| compound | method | remark | result |
|---|---|---|---|
| melt-quenched amorphous gallium-arsenic-antimony-selenium (9 at.% Ga, 20 at.% As, 24 at.% Sb and 47 at.% Se) | ML-r2SCAN+D3 | a learned potential made the glass | predicted energy gap excluding band tails 1.44 eV |
| melt-quenched amorphous gallium-germanium-selenium-sulfur (5 at.% Ga, 50 at.% Ge, 19 at.% Se and 26 at.% S) | ML-HSE06 hybrid DFT | a learned potential made the glass | predicted energy gap excluding band tails 1.82 eV |
| melt-quenched amorphous gallium-antimony-tellurium-selenium (19 at.% Ga, 20 at.% Sb, 24 at.% Te and 37 at.% Se) | ML-HSE06 hybrid DFT | a learned potential made the glass | predicted energy gap excluding band tails 1.77 eV |
| amorphous As27Si30P9S34 | ML-HSE06 hybrid DFT | a learned potential made the glass | predicted energy gap excluding band tails 2.39 eV |
| melt-quenched amorphous silicon-tellurium-selenium (9 at.% Si, 21 at.% Te and 70 at.% Se) | ML-r2SCAN+D3 | a learned potential made the glass | predicted energy gap excluding band tails 1.37 eV |
| melt-quenched amorphous Al<sub>16.8</sub>Ta<sub>7.9</sub>La<sub>6.1</sub>Si<sub>5</sub>O<sub>64.2</sub> | ML-HSE06 hybrid DFT | a learned potential made the glass | predicted bandgap with tail states 5.27 eV |
| amorphous Si72Al28 oxide | ML-HSE06 hybrid DFT | a learned potential made the glass | predicted bandgap with tail states 5.98 eV |
| melt-quenched amorphous Al<sub>16.8</sub>La<sub>11.9</sub>Ta<sub>5.2</sub>Si<sub>3.4</sub>O<sub>62.8</sub> | ML-HSE06 hybrid DFT | a learned potential made the glass | predicted bandgap with tail states 5.39 eV |
| Si–Sr–Y–O–N glass (17.5 at.% Si, 16.2 at.% Sr, 10.1 at.% Y, 36 at.% O and 20.2 at.% N) | ML-r2SCAN meta-GGA | a learned potential made the glass | predicted bandgap with tail states 2.78 eV |
| amorphous As28Ge11Se61 | ML-r2SCAN+D3 | a learned potential made the glass | predicted energy gap excluding band tails 1.77 eV |
| melt-quenched amorphous silicon-arsenic-antimony-selenium (27 at.% Si, 14 at.% As, 9 at.% Sb and 50 at.% Se) | ML-r2SCAN+D3 | a learned potential made the glass | predicted energy gap excluding band tails 1.92 eV |
| melt-quenched amorphous arsenic-antimony-selenium-sulfur (32 at.% As, 25 at.% Sb, 14 at.% Se and 29 at.% S) | ML-HSE06 hybrid DFT | a learned potential made the glass | predicted energy gap excluding band tails 1.95 eV |
| melt-quenched amorphous Si<sub>15.2</sub>Sc<sub>10.2</sub>Al<sub>7.6</sub>Ti<sub>3.3</sub>O<sub>63.7</sub> | ML-HSE06 hybrid DFT | a learned potential made the glass | predicted bandgap with tail states 4.78 eV |
| melt-quenched amorphous arsenic-antimony-sulfur (9 at.% As, 23 at.% Sb and 68 at.% S) | ML-r2SCAN+D3 | a learned potential made the glass | predicted energy gap excluding band tails 1.64 eV |
| melt-quenched amorphous Si<sub>25.1</sub>Sr<sub>14.1</sub>O<sub>53.5</sub>N<sub>7.3</sub> | ML-r2SCAN meta-GGA | a learned potential made the glass | predicted bandgap with tail states 3.63 eV |
| melt-quenched amorphous GeSb<sub>2</sub>S<sub>7</sub> | ML-HSE06 hybrid DFT | a learned potential made the glass | predicted energy gap excluding band tails 2.44 eV |
| melt-quenched amorphous gallium-germanium-tellurium-selenium (18 at.% Ga, 17 at.% Ge, 26 at.% Te and 39 at.% Se) | ML-r2SCAN+D3 | a learned potential made the glass | predicted energy gap excluding band tails 1.32 eV |
| melt-quenched amorphous Si<sub>25.8</sub>Al<sub>9.1</sub>O<sub>65.2</sub> | ML-r2SCAN meta-GGA | a learned potential made the glass | predicted bandgap with tail states 4.89 eV |
| melt-quenched amorphous Al<sub>26</sub>Si<sub>9.2</sub>Sc<sub>3.1</sub>O<sub>61.8</sub> | ML-HSE06 hybrid DFT | a learned potential made the glass | predicted bandgap with tail states 5.52 eV |
| melt-quenched amorphous silicon-arsenic-tellurium (17 at.% Si, 22 at.% As and 61 at.% Te) | ML-r2SCAN+D3 | a learned potential made the glass | predicted energy gap excluding band tails 1.16 eV |
| melt-quenched amorphous germanium-arsenic-selenium (36 at.% Ge, 22 at.% As and 42 at.% Se) | ML-r2SCAN+D3 | a learned potential made the glass | predicted energy gap excluding band tails 1.40 eV |
| melt-quenched amorphous silicon-arsenic-tellurium-selenium (10 at.% Si, 8 at.% As, 57 at.% Te and 25 at.% Se) | ML-HSE06 hybrid DFT | a learned potential made the glass | predicted energy gap excluding band tails 1.53 eV |
| melt-quenched amorphous Al<sub>19</sub>La<sub>13.6</sub>Si<sub>6.2</sub>O<sub>61.2</sub> | ML-r2SCAN meta-GGA | a learned potential made the glass | predicted bandgap with tail states 4.27 eV |
| melt-quenched amorphous Si<sub>23.6</sub>Sc<sub>14</sub>Al<sub>2.4</sub>O<sub>36</sub>N<sub>24</sub> | ML-r2SCAN meta-GGA | a learned potential made the glass | predicted bandgap with tail states 3.08 eV |
| amorphous Sr42Co34Ti24 oxide | ML-r2SCAN meta-GGA | a learned potential made the glass | predicted bandgap with tail states 3.08 eV |
| melt-quenched amorphous silicon-antimony-selenium (15 at.% Si, 37 at.% Sb and 48 at.% Se) | ML-HSE06 hybrid DFT | a learned potential made the glass | predicted energy gap excluding band tails 1.80 eV |
| melt-quenched amorphous silicon-antimony-tellurium-selenium (7 at.% Si, 14 at.% Sb, 25 at.% Te and 54 at.% Se) | ML-HSE06 hybrid DFT | a learned potential made the glass | predicted energy gap excluding band tails 1.59 eV |
| melt-quenched amorphous germanium-silicon-tellurium-selenium (32 at.% Ge, 18 at.% Si, 37 at.% Te and 13 at.% Se) | ML-r2SCAN+D3 | a learned potential made the glass | predicted energy gap excluding band tails 1.19 eV |
| amorphous Sb33Si5Te51Se11 | ML-r2SCAN+D3 | a learned potential made the glass | predicted energy gap excluding band tails 1.11 eV |
| amorphous Ge22Si12Te36Se30 | ML-HSE06 hybrid DFT | a learned potential made the glass | predicted energy gap excluding band tails 1.67 eV |
| melt-quenched amorphous Si<sub>15.7</sub>Sc<sub>12.2</sub>Al<sub>8.7</sub>Ti<sub>2.8</sub>O<sub>45.5</sub>N<sub>15.2</sub> | ML-r2SCAN meta-GGA | a learned potential made the glass | predicted bandgap with tail states 2.65 eV |
| melt-quenched amorphous Ta-doped SiO<sub>2</sub> (15 cation % Ta) | ML-HSE06 hybrid DFT | a learned potential made the glass | predicted bandgap with tail states 5.67 eV |